Approximate values from a learned model for known or invented materials (not first-principles results).

Within ML-r2SCAN meta-GGA, amorphous Ba<sub>0.45</sub>Si<sub>0.44</sub>Mg<sub>0.11</sub>O<sub>1.44</sub> (remark: a learned potential made the glass) is found to have a low-frequency dielectric constant of 10.7.

Within ML-r2SCAN meta-GGA, amorphous P<sub>0.68</sub>Li<sub>0.2</sub>Zr<sub>0.12</sub>O<sub>2.04</sub> (remark: a learned potential made the glass) is found to have a low-frequency dielectric constant of 6.45.

Within ML-r2SCAN meta-GGA, amorphous Ti<sub>0.57</sub>Al<sub>0.41</sub>Ge<sub>0.02</sub>O<sub>1.795</sub> (remark: a learned potential made the glass) is found to have a low-frequency dielectric constant of 18.9.

Within ML-r2SCAN meta-GGA, amorphous Ta<sub>0.6</sub>Bi<sub>0.4</sub>O<sub>2.1</sub> (remark: a learned potential made the glass) is found to have a low-frequency dielectric constant of 24.3.

Within ML-r2SCAN meta-GGA, amorphous B<sub>0.37</sub>Ga<sub>0.24</sub>Sn<sub>0.25</sub>In<sub>0.14</sub>O<sub>1.625</sub> (remark: a learned potential made the glass) is found to have a low-frequency dielectric constant of 10.2.

Within ML-r2SCAN meta-GGA, amorphous Si<sub>0.06</sub>As<sub>0.36</sub>Sb<sub>0.3</sub>Se<sub>0.28</sub> (remark: a learned potential made the glass) is found to have a low-frequency dielectric constant of 21.9.

Within ML-r2SCAN meta-GGA, amorphous Zn59In30N11 oxide (remark: a learned potential made the glass) is found to have a low-frequency dielectric constant of 14.1.

Within ML-r2SCAN meta-GGA, amorphous Zr<sub>0.63</sub>Al<sub>0.26</sub>Ba<sub>0.11</sub>O<sub>1.76</sub> (remark: a learned potential made the glass) is found to have a low-frequency dielectric constant of 18.1.